Machine-learning estimates for known or invented materials (not calculations):

[ML-r2SCAN] Ir in Au at 550 K: free energy of segregation to grain boundaries = -0.1 eV
[ML-r2SCAN] Te in Al at 750 K: free energy of segregation to grain boundaries = -1.1 eV
[ML-r2SCAN] B solute in Ni at 650 K: free energy of segregation to grain boundaries = -1.6 eV
[ML-r2SCAN] V solute in Rh at 850 K: free energy of segregation to grain boundaries = -0.1 eV
[ML-r2SCAN] Hf solute in Rh at 800 K: free energy of segregation to grain boundaries = -0.3 eV
[ML-r2SCAN] Re solute in Pd at 500 K: free energy of segregation to grain boundaries = -0.2 eV
[ML-r2SCAN] Si solute in Co at 600 K: free energy of segregation to grain boundaries = -0.3 eV
[ML-r2SCAN] Cl solute in Al at 600 K: free energy of segregation to grain boundaries = -1.4 eV